ML-HSE06 on a learned potential's paths gives O vacancy (Vac_O) diffusion in SnAs2O6 (space group C2/c) (ion charge: -2, path: the easiest) a migration barrier of 0.6 eV. ML-r2SCAN+U predicts that CuMoTeO6 (space group P21212) (remark: without LO-TO splitting) has a highest zone-center phonon of 953 cm-1. ML-r²SCAN predicts that a neutral Ag vacancy defect (Vac_Ag) in Ag3Ga2Al4 (space group P-1) (Ag-rich) has a formation energy of 0.4 eV. ML-r²SCAN gives NbVSi (space group P4/nmm) a plasma frequency of 3.7 eV. ML-r²SCAN predicts that Ta with Br in solid solution (800 K) has a free energy of segregation to grain boundaries of -1.5 eV. ML-r²SCAN gives Sc12PdIn3 (space group P4/mmm) a plasma frequency of 2.0 eV. an ML model of the study of a defect (r2SCAN+rVV10, against HSE06's band edges) gives a H interstitial (H_i) in Hg2ZnSe3 (space group Cc) (remark: further charges may be stable) a defect's formation energy in mid-gap, under the growth that favours it of 0.9 eV. ML-r²SCAN predicts that LaMg2SnN (space group P4/mmm) (remark: without LO-TO splitting) has a highest zone-center phonon of 401 cm-1.